Machine-learning estimates, not calculations

| Formula | Theory | Remark | Work of separation [J/m²] |
|---|---|---|---|
| terbium vanadate (110) (I41/amd)/terbium phosphate (100) (I41/amd) interface | estimated r2SCAN+rVV10 | - | 0.88 |
| Li(110) on Al2O3(0001) (corundum structure) | estimated r2SCAN+rVV10 | this method failed a lab check: a work of adhesion's change between two substrates | 1.96 |
| sodium(110)/orthorhombic perovskite-type sodium tantalate (010) | estimated r2SCAN+rVV10 | this method failed a lab check: a work of adhesion's change between two substrates | 0.72 |
| Pm-3m ScAl3(111) on P-3m1 Pr2O3(0001) | estimated r2SCAN+rVV10 | this method failed a lab check: work of separation | 1.28 |
| zirconium dihydride (101) (I4/mmm)/scandium digermanide (010) (Cmcm) interface | estimated r2SCAN+rVV10 | - | 2.43 |
| tetrairon nitride (100) (Pm-3m)/TmAu(100) (Pm-3m) interface | estimated r2SCAN+rVV10 | - | 3.19 |
| calcium stannate (01-12) (R-3)/magnesium aluminate (100) (Fd-3m) interface | estimated r2SCAN+rVV10 | - | 2.49 |
| R-3m LiPb(10-11) on C2/c LuNbO4(110) | estimated r2SCAN+rVV10 | this method failed a lab check: work of separation | 1.38 |
| MgPSe3(0001) (R-3)/Ca4Bi2O(001) (I4/mmm) interface | estimated r2SCAN+rVV10 | - | 0.39 |
| silver iodide (110) (F-43m)/zinc tin phosphide (110) (I-42d) interface | estimated r2SCAN+rVV10 | - | 0.56 |
| Ir3Si4(100) (Pnma)/molybdenum diboride (01-12) (R-3m) interface | estimated r2SCAN+rVV10 | - | 3.67 |
| Cu3Au(110) (Pm-3m)/Ti3AlN(111) (Pm-3m) interface | estimated r2SCAN+rVV10 | - | 3.55 |